At the ML-r²SCAN level, Sc₂Zn₃Al₉ [C2/c] shows a bulk modulus of 90 GPa.
At the ML-HSE level, a vacancy on the nitrogen sublattice in SrBeZnWN₄ [P31c] (remark: further charges may be stable) shows a transition level above valence band (0/-1) of 3.0 eV.
According to ML-r²SCAN, LaAu₅Zn₂ [Immm] has an estimated band gap of 0.0 eV.
According to ML-r2SCAN+rVV10, non-crystalline Si₀.₈₉W₀.₁₁O₀.₃₀₁N₁.₂₀₆ (remark: a learned potential made the glass) has a density of 3.8 g/cm³.
At the ML-r2SCAN with HSE06 band edges level, CdZnTe₂(001) with a La₂Ni₃ overlayer (remark: this method failed a lab check) shows an electron barrier of 0.1 eV.
According to ML-r²SCAN, Pd₂P [Fm-3m] has a mean linear thermal expansion at 300 K of 12 ppm/K.
At the ML-r2SCAN+rVV10 with HSE06 band edges level, a hexagonal close-packed Lu(10-10)/anosovite-type Ta₃N₅(110) Schottky contact (remark: this method failed a lab check) shows an electron barrier of 0.2 eV.
At the ML-r²SCAN level, non-crystalline Al₀.₇₅Si₀.₁₄La₀.₁₁O₀.₉₀₃N₀.₄₄₅ (remark: a learned potential made the glass) shows a formation energy of -2.5 eV/atom.
According to ML-r²SCAN, Rb₂Ca₃B₅O₈(SO₄)₂(OH)₂Br [C2/c] has a mean electron mass of 0.6 electron masses.
At the ML-r2SCAN+rVV10 with HSE06 band edges level, a film of Bi(0001) on Sr-terminated orthorhombic perovskite-structured SrHfO₃(010) shows an electron barrier of 3.6 eV.
According to ML-r2SCAN+rVV10 with HSE06 band edges, a film of Bi(0001) on β-NaFeO2-structured LiGaO₂(100) has an electron barrier of 1.8 eV.
According to ML-r2SCAN with HSE06 band edges, substitutional aluminum on the boron site in KCa₄(BO₃)₃ [Ama2] (remark: further charges may be stable) has a transition level above valence band (0/-1) of 5.4 eV.
At the ML-r2SCAN+rVV10 with HSE06 band edges level, a vacancy on the silver sublattice in AgGaSe₂ [I-42d] (remark: further charges may be stable) shows a transition level above valence band (0/-1) of 0.0 eV.
According to ML-r²SCAN, the HfO₂/AlLu interface (remark: a learned potential made the glass) has a unrelaxed work of separation of 3.3 J/m².
At the ML-r2SCAN with hybrid band edges level, amorphous Ti0.9P0.1O2.05 on 4H-SiC (remark: a learned potential made the glass; this method failed a lab check) shows an electron barrier of -0.2 eV.
At the ML-r²SCAN level, HfPt on amorphous SiO2 (remark: a learned potential made the glass; this method failed a lab check) shows an effective work function of 3.9 eV.